Machine-learning estimates, not calculations

formula, symmetry, system, functional, remark, result
zinc-blende ZnTe, -, Mg_Zn-Mn_i pair, ML-HSE06, shallow levels aren't counted, location of ε(+1/0) above the valence band edge 1.55 eV
rutile TiO2, -, interstitial Cr with Nb substituting for Ti as its nearest neighbour, surrogate HSE06, shallow levels aren't counted, transition level below conduction band (+3/+2) 1.05 eV
hafnon (HfSiO4), -, nearest-neighbor pair of Zr replacing a Hf atom and O at a Hf site, ML-predicted HSE06, shallow levels aren't counted, "-2/-3 level, VBM-referenced 4.89 eV"
BAs, -, "0 state of interstitially diffusing Pt, zinc-blende", ML-HSE06, -, rate-limiting migration barrier 1.21 eV
AlN, P63mc, "Ba on Al moving with a neighbouring V_Al with charge -4, wurtzite", surrogate HSE06, -, migration barrier 3.06 eV
orthorhombic Si2N2O, -, As_O-O_N pair, surrogate HSE06, -, charge-neutral pair binding energy 3.35 eV
cuprite (Cu2O), -, complex of the As_O substitutional defect and a single Cl atom replacing O at nearest-neighbour separation, surrogate HSE06, -, binding energy with pair and constituents neutral 1.15 eV
zinc-blende GaP, F-43m, "complex of a Hf_Ga substitution and an extra, interstitial Cr atom", ML-HSE06, shallow levels aren't counted, ε(+1/0) − E_V 1.85 eV
wurtzite GaN, P63mc, Cl_i defect as a nearest neighbour of F occupying one N site, ML-estimated HSE06, shallow levels aren't counted, transition level below conduction band (+3/+1) 2.4 eV
monoclinic HfO2, P21/c, one Lu atom in place of a host Hf atom and the Hf monovacancy on neighbouring sites, ML-HSE06, -, pair binding energy (Lu_Hf(-1) + v_Hf(+1) → Lu_Hf–v_Hf(0)) 0.6 eV
bixbyite In2O3, -, interstitial Cl beside a S_O substitution, surrogate HSE06, -, defect-pair binding energy for S_O(+2) + Cl_i(+1) → S_O–Cl_i(+3) -0.33 eV
fluorite CaF2, -, Y_Ca substitution beside As substituting for F, ML-predicted HSE06, -, pair binding energy at total charge +1 0.45 eV